Neural-network predictions:

According to ML-r2SCAN with HSE06 band edges, an ErAs/Si(111) stack (remark: this method failed a lab check; 4f levels left out) has an n-type Schottky barrier height of 0.4 eV.
At the ML-r2SCAN level, a TaNb/a-HfSiO4 gate stack (remark: a learned potential made the glass; this method failed a lab check) shows an eWF of 4.1 eV.
At the ML-r2SCAN level, a-As–Te–Se (18 at.% As, 41 at.% Te and 41 at.% Se) (remark: a learned potential made the glass) shows an ε(0) of 21.
At the ML-r2SCAN with HSE06 band edges level, a LaOs2/AlGaN2(000-1) stack (remark: this method failed a lab check) shows an n-type Schottky barrier height of 2.4 eV.